Learned estimates of DFT results for known or invented materials (not calculations)

Calculations on Mg2Ga10SnMo3 (P4/mbm) with ML-r²SCAN yield a width of the energy range where the principal components of Re ε differ in sign of 0.000 eV. Calculations on RhPt3Ga2 (#26) with ML-r²SCAN yield a width of the energy range where the principal components of Re ε differ in sign of 0.000 eV. With ML-r²SCAN, we obtain for LaAg2Hf2 (#11) a width of the energy range where the principal components of Re ε differ in sign of 0.000 eV. With ML-r²SCAN, we obtain for Y2MgAg3Ca4 (#12) a width of the energy range where the principal components of Re ε differ in sign of 0.000 eV. With ML-r²SCAN, we obtain for LaZn2Sn2 (#129) a width of the energy range where the principal components of Re ε differ in sign of 0.152 eV. Calculations on ScNi12P6 (#166) with ML-r²SCAN yield a width of the energy range where the principal components of Re ε differ in sign of 0.000 eV. Calculations on La8Sc12In27Pd9Ru2 (Pmm2) with ML-r²SCAN yield a width of the energy range where the principal components of Re ε differ in sign of 0.000 eV. Calculations on HfCu4Sn6As7 (#183) with ML-r²SCAN yield a width of the energy range where the principal components of Re ε differ in sign of 0.000 eV. With ML-r²SCAN, we obtain for ErCoAl2 (#63) a width of the energy range where the principal components of Re ε differ in sign of 0.000 eV. Calculations on Ba2Mg4Ge3Si (#115) with ML-r²SCAN yield a width of the energy range where the principal components of Re ε differ in sign of 0.921 eV. With ML-r²SCAN, we obtain for Cu4Y8In (I4/mmm) a width of the energy range where the principal components of Re ε differ in sign of 0.000 eV. With ML-r²SCAN, we obtain for CaMn3Cu2 (P6/mmm) a width of the energy range where the principal components of Re ε differ in sign of 0.000 eV. With ML-r²SCAN, we obtain for Li2Y3CoC3 (#131) a width of the energy range where the principal components of Re ε differ in sign of 0.000 eV. With ML-r²SCAN, we obtain for Sr6Mg3CrMoPd7 (#160) a width of the energy range where the principal components of Re ε differ in sign of 0.000 eV. With ML-r²SCAN, we obtain for UTi2AuN (P4/mmm) a width of the energy range where the principal components of Re ε differ in sign of 0.000 eV. With ML-r²SCAN, we obtain for VAl14 (P42/mnm) a width of the energy range where the principal components of Re ε differ in sign of 0.000 eV.